ML-r2SCAN+rVV10 predicts that Mo₇MnBa₇NaO₃₂ (P4̄, tetragonal) has a bulk modulus of 59 GPa. ML-r²SCAN predicts that MoIrF8 (Fdd2) has a bulk modulus of 32.2 GPa.